Formula, Functional, Remark, Formation energy [eV/atom]
amorphous Nb53Y20Fe19Ti8 oxide, ML-r2SCAN+rVV10, a learned potential made the glass, -3.01
amorphous GaGeSi (atomic ratio Ga:Ge:Si = 30:29:41), ML-r2SCAN+rVV10, a learned potential made the glass, 0.13